Formula, Space group, Case, Method, Remark, Result
NdMnPO, P4/nmm, "(101) surface, from the bulk band edges", ML-r²SCAN, 4f levels left out, VBM depth below vacuum 4.19 eV
Cu2TiS3, Cmc21, -, ML-r2SCAN+rVV10, -, "average LTC at 300 K excluding isotope scattering, from r2SCAN Boltzmann transport calculations 3.3 W/mK"